If I recall correctly, GeO has an ML-estimated Young's modulus of 81 GPa.